Formula	Symmetry	Case	Functional	Remark	Result
monolayer SnS2 on Cu(100)	-	-	ML-r²SCAN+rVV10 with HSE06 band edges	this method failed a lab check	n-SBH 0.47 eV
GaPd7Sn8U8	Fmm2, #42	-	ML-DFT-HSE06	-	estimated Eg 0.00 eV
Ca2N9SrTc3	C2/c, #15	(110)-oriented surface	ML-DFT-r2SCAN	-	ionization potential (IP) 5.10 eV
interface of Al0.25Ga0.75P with AlAs0.625P0.375 on GaP0.9375Sb0.0625(001)	-	-	ML-HSE06 + spin-orbit coupling	this method failed a lab check	VBO (Al0.25Ga0.75P − AlAs0.625P0.375) 0.01 eV
Ac2Al5Cd3	Cm, #8	-	ML-DFT-r2SCAN	-	formation energy from the elements -0.34 eV per atom
amorphous Zr57Hf38La5 oxide	-	-	ML-DFT-r2SCAN	a learned potential made the glass	low-frequency dielectric constant 22.3
Pd(001) on SnO2-ended BaSnO3(001) (cubic perovskite structure)	-	-	ML-r²SCAN+rVV10	this method failed a lab check	work of separation W_sep 1.84 J m⁻²
Mn3Nb2Ni3Pd4Ta2	Cmcm, #63	(131)-oriented surface	ML-DFT-r2SCAN	-	work function 4.48 eV
gallium bismuthide (GaBi)	Fm-3m, #225	-	ML-DFT-r2SCAN	-	rigidity modulus 17.3 GPa
Al3Sc(111) on ZrO2(101) (tetragonal zirconia structure)	-	-	ML-r²SCAN+rVV10 with HSE06 band edges	-	n-SBH 1.29 eV
MgZnS2	P3m1	-	ML-DFT-HSE06	-	ε∞ 4.45
ordered Mg0.5Cd0.5GeP2	I-4, #82	-	ML-r²SCAN, without spin-orbit coupling, averaged at 300 K, over all directions	-	average hole effective mass 0.50 m_e
BiTeS4	P4/nmm	-	ML-r²SCAN+rVV10	-	formation energy from the elements -0.02 eV per atom
Ag3CsFr2Mg2S6Zn	P1, #1	-	ML-r²SCAN+rVV10	-	effective mass (holes) 1.51 m_e
KBrO3	R3m	-	ML-DFT-r2SCAN	-	estimated Eg 4.23 eV
melt-quenched amorphous Si0.7Ti0.3O1.742N0.172	-	-	ML-DFT-HSE06	a learned potential made the glass	estimated bandgap with tail states 3.70 eV